Estimates, from a fitted model

Columns: ML-estimated band gap [eV]; ML-estimated static dielectric constant; ML-estimated Debye temperature [K]
SbMn0.9Al0.1O3 [P63cm] 2.48 14 402
Ag1 La3 S7 Sn1 2.41 16 263
Fe1 K1 O1 S1 1.56 10 283
Ag9 As4 Rb3 Se16 1.48 11 149
B3Ca4LuO10 6.38 10 495
Gd1.92Dy0.08Ti2O7 3.79 80 524
Cs3Sb1.89Bi0.11Cl9 2.89 12 150
Ag3 Ga3 Te8 Zn2 1.30 11 189